Estimated by a model fitted to DFT

With ML-r2SCAN+rVV10, we obtain for A15 W(100) on a face-centered cubic Au(111) substrate a work of separation of 3.95 J/m².
With ML-r2SCAN+rVV10, we obtain for cubic Mg3NF3(100) on a B1 MgO(100) substrate a work of separation of 2.1 J/m².
With ML-r2SCAN+rVV10, we obtain for cubic CoSi2(110) on a rhombohedral GeTe(11-20) substrate (remark: this method failed a lab check: work of separation) a work of separation of 1.43 J/m².
With ML-r2SCAN+rVV10, we obtain for monoclinic HfTe3(001) on a body-centered cubic Nb(110) substrate a work of separation of 1.86 J/m².
With ML-r2SCAN+rVV10, we obtain for face-centered cubic Ni(100) on a hexagonal CaAgP(10-10) substrate (remark: this method failed a lab check: work of separation) a work of separation of 3.05 J/m².
With ML-r2SCAN+rVV10, we obtain for t-ZrO2(100) on an orthorhombic Na2PtO2(001) substrate a work of separation of 1.17 J/m².
Calculations on cubic MgPd(100) on a face-centered cubic Ag(111) substrate with ML-r2SCAN+rVV10 yield a work of separation of 2.45 J/m².
With ML-r2SCAN+rVV10, we obtain for orthorhombic Rh2S3(001) on a tetragonal CuInSe2(110) substrate a work of separation of 0.93 J/m².
With ML-r2SCAN+rVV10, we obtain for R-3 Mo3Te4(10-11) on P6/mmm AlB2(0001) a work of separation of 1 J/m².
Calculations on rhombohedral Ni3S2(10-11) on an orthorhombic Ir2Si(001) substrate with ML-r2SCAN+rVV10 yield a work of separation of 2.04 J/m².
With ML-r2SCAN+rVV10, we obtain for rhombohedral Bi(0001) on a cubic Pd13Te3(111) substrate a work of separation of 1.65 J/m².
Calculations on triclinic HfZrO4(110) [baddeleyite (110)] on an orthorhombic AlO2H(100) substrate with ML-r2SCAN+rVV10 yield a work of separation of 1.09 J/m².